Estimates, from a fitted model

Columns: ML-estimated highest phonon frequency [cm⁻¹]; ML-estimated atomic volume [Å³]; ML-estimated formation energy [eV atom⁻¹]; ML-estimated Debye temperature Θ_D [K]; ML-estimated bulk modulus B [GPa]
Ni2FeH6 = 1484 5.93 0.02 577 130
CuSe2I = 218 27.4 -0.19 170 28.3
LiNiF3 = 559 10.00 -2.6 522 83
CsAuC2N2 = 2262 25.8 0.00 133 13.7
LiY0.8Sm0.2F4 = 486 12.07 -4.1 410 79
Ca5Ta3O = 387 25.6 -0.53 240 56
FeTe2I = 244 29.6 -0.19 160 26.6
Rb2KYF6 = 462 19.85 -3.6 265 32.1
Cu3CoC2 = 825 10.38 0.34 399 150
CBrAs = 1418 27.8 0.54 128 8.6
orthorhombic CdCo2O4 (cadmium cobaltite) (Cmmm, no. 65) = 664 10.39 -1.3 438 206
TbCuO3 = 637 11.55 -2.3 433 154
GdAl3(LaO3)4 = 761 12.29 -3.8 501 171
Sr2Nd2Ge5N10 = 833 14.14 -0.8 444 127
Ge4PtAu = 242 18.38 -0.16 239 115
As2MnTe4 = 204 27.7 -0.20 177 29.1
Ag0.97Cs0.03CoO2.058 = 658 11.10 -1.0 365 171
Nb2SnSe6 = 292 23.6 -0.73 202 46.1
Ag2LaCl5 = 225 24.7 -1.7 170 33.9
Mg0.96In0.04 = 274 23.1 -0.02 372 36.3
HfGeO3.84Te0.16 = 835 11.46 -2.8 471 212
Sr2AgGe3 = 227 25.0 -0.55 267 54
K2Bi2Pd = 199 34.0 -0.44 136 20.1
Dy2CuO4 = 578 12.35 -3.0 382 149